Estimated by a model fitted to DFT

{"formula": "hexagonal La2O3", "sg": "P-3m1", "case": "complex of Si on the La sublattice and Ni occupying one La site at nearest-neighbour separation", "xc": "ML-HSE06", "charge-neutral pair binding energy [eV]": 4}
{"formula": "alpha-Al2O3", "sg": "R-3c", "case": "Ca_Al-Fe_Al pair", "xc": "estimated HSE06", "binding energy (positive if they attract) (Ca_Al(-1) + Fe_Al(+1) → Ca_Al–Fe_Al(0)) [eV]": 0.89}
{"formula": "zinc-blende AlAs", "case": "Sr_Al substitutional defect paired with the C_i defect at nearest-neighbour distance", "xc": "ML-HSE06", "pair binding energy (Sr_Al(-1) + C_i(-1) → Sr_Al–C_i(-2)) [eV]": 0.06}
{"formula": "W", "sg": "Im-3m", "case": "N hopping via vacancies, bcc, on W's site, paired with a vacancy of W", "xc": "ML-predicted r2SCAN", "migration barrier [eV]": 1.91}
{"formula": "h-BN", "sg": "P63/mmc", "case": "chlorine substituting for nitrogen next to an yttrium atom occupying a boron site", "xc": "ML-estimated HSE06", "complex binding energy with E_F at the valence band's top [eV]": 0.47}
{"formula": "bixbyite In2O3", "case": "complex of a Mo atom occupying an In site and S on the O site", "xc": "ML-HSE06", "remark": "shallow levels aren't counted", "location of ε(+3/+2) above the valence band edge [eV]": 1.6}
{"formula": "β-Si3N4", "case": "Zr on Si's site next to interstitial H", "xc": "surrogate HSE06", "pair binding energy (Zr_Si(-1) + H_i(-1) → Zr_Si–H_i(-2)) [eV]": 0.25}
{"formula": "ZnTe", "sg": "F-43m", "case": "C atom at an interstitial site, q = -1, zinc-blende", "xc": "ML-r2SCAN", "long-range migration barrier [eV]": 0.63}
{"formula": "wurtzite GaN", "case": "single Cu interstitial immediately neighbouring the Ga vacancy", "xc": "ML-HSE06", "binding energy (positive if they attract) (Fermi level at mid-gap) [eV]": 3.71}
{"formula": "TiO2", "sg": "I41/amd", "case": "W migration by the interstitial mechanism, anatase, charge +2", "xc": "surrogate HSE06", "hopping barrier for long-range diffusion [eV]": 1.83}
{"formula": "cubic Y2O3", "case": "Mg substituting for Y paired with substitutional Zn on the Y sublattice", "xc": "ML-predicted HSE06", "remark": "shallow levels aren't counted", "+1/0 ionization level above the VBM [eV]": 0.86}
{"formula": "tetragonal SrTiO3", "case": "complex of an As atom occupying a Sr site and Mn in place of one Ti atom", "xc": "ML-predicted HSE06", "pair binding energy at total charge +1 [eV]": 0.17}
{"formula": "zinc-blende SiGe", "sg": "F-43m", "case": "interstitial Fe next to interstitial vanadium (V, which isn't a vacancy), an ordered alloy", "xc": "estimated hybrid DFT (HSE06)", "binding energy Eb (Feᵢ (q = 0) + vanadiumᵢ (q = 0) → (Feᵢ-vanadiumᵢ) (q = 0), positive if bound) [eV]": 0.58}
{"formula": "c-Si", "case": "one Cr atom in an interstitial position directly beside the Ni_i defect", "xc": "ML-predicted HSE06", "charge-neutral pair binding energy [eV]": 0.3}
{"formula": "4H-SiC", "sg": "P63mc", "case": "Zr_C-Co_i pair", "xc": "ML-HSE06", "pair binding energy at total charge -1 [eV]": 0.74}
{"formula": "monoclinic ZrO2", "case": "Nb substituting for Zr beside Nb on the Zr site", "xc": "ML-HSE06", "association energy for Nb_Zr(-1) + Nb_Zr(-1) → Nb_Zr–Nb_Zr(-2) [eV]": -0.1}
{"formula": "wurtzite ZnO", "sg": "P63mc", "case": "Ca on the Zn sublattice and S at a site normally held by O on neighbouring sites", "xc": "surrogate HSE06", "energy lowering upon pairing, Ca_Zn(0) + S_O(+2) → Ca_Zn–S_O(+2) [eV]": 0.08}
{"formula": "zinc-blende GaP", "case": "V_P-F_i pair", "xc": "ML-HSE06", "binding energy (positive if they attract) (between neutral defects) [eV]": 2.86}
{"formula": "monoclinic HfO2", "sg": "P21/c", "case": "Lu on Hf's site next to Re on Hf's site", "xc": "estimated HSE06", "remark": "shallow levels aren't counted", "+2/+1 charge-state transition energy above the VBM [eV]": 2.09}
{"formula": "WS2", "case": "+1 state of P on interstitial sites, bulk 2H", "xc": "ML-estimated HSE06", "migration barrier [eV]": 1.01}
{"formula": "litharge-type SnO", "case": "S on O's site next to a vacancy of Sn", "xc": "surrogate HSE06", "binding energy for S_O(0) + v_Sn(-2) + 2 h⁺ → S_O–v_Sn(0) [eV]": 1.48}
{"formula": "bulk 2H-MoS2", "case": "Nb on Mo's site next to interstitial Be", "xc": "ML-estimated HSE06", "remark": "shallow levels aren't counted", "(+1/0) level measured from the valence band maximum [eV]": 1.37}
{"formula": "monoclinic Ga2O3", "case": "first-neighbour pair formed by the In_Ga substitutional defect and substitutional Sc on the Ga site", "xc": "ML-estimated HSE06", "equilibrium binding energy at mid-gap [eV]": 0.01}
{"formula": "germanium", "case": "substitutional B on the Ge site paired with interstitial N at nearest-neighbour distance", "xc": "ML-HSE06", "remark": "shallow levels aren't counted", "transition level above valence band (0/-1) [eV]": 0.69}
{"formula": "ZnSe", "sg": "F-43m", "case": "vacancy-assisted Ta on Zn sites (with V_Zn) [0], zinc-blende", "xc": "estimated r2SCAN", "diffusion barrier [eV]": 1.7}
{"formula": "wurtzite AlN", "case": "single Li atom replacing Al and Sn substituting for Al on neighbouring sites", "xc": "surrogate HSE06", "binding energy (positive if they attract) (Li_Al(0) + Sn_Al(+1) → Li_Al–Sn_Al(+1)) [eV]": 0.31}
{"formula": "rutile GeO2", "case": "interstitially diffusing C, q = -2", "xc": "ML-HSE06", "kinetic barrier to long-range diffusion [eV]": 1.82}
{"formula": "fluorite CaF2", "case": "Ca interstitial and Ba substituting for Ca side by side", "xc": "surrogate HSE06", "Fermi-level-dependent binding energy at mid-gap [eV]": 0.14}
{"formula": "α-quartz SiO2", "case": "Y-on-Si substitution directly beside the Ge-on-Si substitution", "xc": "estimated HSE06", "stabilization energy of the pair in Ge_Si(0) + Y_Si(+1) → Ge_Si–Y_Si(+1) [eV]": 0.28}
{"formula": "InGaZnO4", "case": "As_i [+5], ordered crystalline", "xc": "ML-predicted r2SCAN", "diffusion barrier [eV]": 2.04}
{"formula": "ZnS", "sg": "F-43m", "case": "Ni hopping via vacancies, zinc-blende, on Zn's site, paired with a vacancy of Zn, charge 0", "xc": "surrogate HSE06", "kinetic barrier to long-range diffusion [eV]": 1.73}
{"formula": "zinc-blende BAs", "case": "+2 state of Zr substituting B and migrating via a B vacancy", "xc": "ML-estimated r2SCAN", "rate-limiting migration barrier [eV]": 3.71}